These calculated values have been blurred a little, so none is exact

According to approximate HSE06, a vacancy of O next to a vacancy of O in HfZrO4 [Pc] (an ordered alloy) has a transition level (0/2-) above Ev of 5.29 eV. According to approximate HSE06, the V_N-Be_B complex in h-boron nitride has an E_bind for Be_B′ + V_N′ -> (Be_B-V_N)′′ (energy cost of separating the pair) of 0.8 eV. At the approximate HSE06 level, the P_Si-Mg_Si complex in low quartz (silicon dioxide) (remark: the host may rearrange around Mg_Si–P_Si(-3); Mg_Si–P_Si(-3) may not be converged) shows a transition level (-/3-) above Ev of 7.4 eV. According to approximate HSE06, the V_Si-As_Si complex in 4H-silicon carbide (remark: As_Si–v_Si can rearrange into a lower defect; v_Si can rearrange into a lower defect) has an E_bind for As_Si^• + V_Si′′′ -> (As_Si-V_Si)′′ (energy cost of separating the pair) of 1.27 eV. According to approximate HSE06, Hf on Zr's site next to Ta on Zr's site in monoclinic ZrO2 [P21/c] has an E_bind for Hf_Zr^× + Ta_Zr^× -> (Hf_Zr-Ta_Zr)^× (energy cost of separating the pair) of -0.03 eV. At the approximate HSE06 level, the O_i-Zr_Hf complex in o-hafnia [Pca21] (remark: the host may rearrange around Zr_Hf–O_i(+2)) shows a transition level (2+/0) above Ev of 1.11 eV. At the approximate HSE06 level, N on O's site next to P on Ge's site in α-quartz GeO2 [P3121] shows an E_bind for N_O^× + P_Ge^• -> (N_O-P_Ge)^• (energy cost of separating the pair) of -0.6 eV. According to approximate HSE06, N on O's site next to interstitial F in bixbyite In2O3 [Ia-3] (remark: N_O–F_i(+4) can rearrange into a lower defect; N_O–F_i(+4) may not be converged; N_O–F_i(+3) can rearrange into a lower defect; N_O–F_i(+3) is lower with its parts further apart; N_O–F_i can rearrange into a lower defect) has a transition level (4+/3+) above Ev of 1.29 eV. According to approximate HSE06, the V_Ga-Sn_Ga complex in GaN (gallium(III) nitride) has an E_bind for Sn_Ga^• + V_Ga^× -> (Sn_Ga-V_Ga)^• (energy cost of separating the pair) of 0.5 eV.